Q: What does ML-DFT (r2SCAN) give for an isolated Ir impurity in Re in P6_3/mmc?
A: The enthalpy of solution from the pure element is -0.68 eV.

Task: estimate the ML-DFT (r2SCAN) result for an isolated Ga impurity in Ti in P6_3/mmc.
Answer: enthalpy of solution from the pure element -1.15 eV

Task: estimate the ML-DFT (r2SCAN) result for a dilute Ir solute in Zr in Fm-3m.
Answer: enthalpy of solution from the pure element -1.00 eV